A fitted model's guesses for materials that may not exist.

Crystal	Space group	Case	Theory	Remark	Result
monolayer ZrS3 on PdTe2	-	-	ML-r2SCAN+rVV10	-	Wad (unrelaxed) 0.29 J/m²
Te(101̄0)/Gd₂O₃(110) interface	-	-	ML-r2SCAN+rVV10	this method failed a lab check	W_sep 0.52 J/m²
Li8OS3	Pc	-	ML-r2SCAN	-	hole effective mass 1.78 m_0
Hf5Tb3N	P63/mcm	Tb and Hf on each other's sites, charge: 0	ML-r2SCAN	-	formation energy of a pair of neighbouring anti-site defects 0.77 eV
amorphous La55Ti45 oxide	-	-	ML-r2SCAN+rVV10	a learned potential made the glass	Young's modulus 92 GPa
O₂₄P₆Sb₃Y	P1̄	-	ML-r2SCAN	-	hole effective mass 15.6 m_0
InAlAs₂(001) contacted by GdSi	-	-	ML-r2SCAN with HSE06 band edges	this method failed a lab check; 4f levels left out	ΦBn 0.28 eV
Cd₀.₉₃₇₅Mg₀.₀₆₂₅S₀.₅₆₂₅Te₀.₄₃₇₅/AlSb heterojunction (substrate: InAs(110))	-	-	ML-HSE06 with spin–orbit coupling	this method failed a lab check	barrier height for electrons going from Cd₀.₉₃₇₅Mg₀.₀₆₂₅S₀.₅₆₂₅Te₀.₄₃₇₅ to AlSb 0.94 eV